Estimated by a model fitted to DFT

formula  functional  remark  work per unit area to separate the interface into two free surfaces [J m-2]
trigonal Sm2O2S(0001)/orthorhombic La3TaO7(110) interface  ML-predicted r2SCAN+rVV10  -  1.2
hexagonal Zr5Ge3(10-10)/orthorhombic SiS2(010) interface  ML-predicted r2SCAN+rVV10  this method failed a lab check: work of separation  1.7
orthorhombic ScGe(111)/hexagonal Zr(0001) interface  ML-predicted r2SCAN+rVV10  -  2.8
P63mc MgTe(10-10) on Fm-3m Mg2Ge(111)  ML-predicted r2SCAN+rVV10  -  0.8
Cmcm Ta3N5(001) on R-3 MnTiO3(01-12)  ML-predicted r2SCAN+rVV10  -  1.8
cubic TaC(100)/orthorhombic TaB(111) interface  ML-predicted r2SCAN+rVV10  -  3.1
cubic Nb3Ge(100)/rhombohedral BaSiF6(10-10) interface  ML-predicted r2SCAN+rVV10  this method failed a lab check: work of separation  0.6
cubic Cu3Au(111)/orthorhombic Ca2Sn(100) interface  ML-predicted r2SCAN+rVV10  this method failed a lab check: work of separation  1.5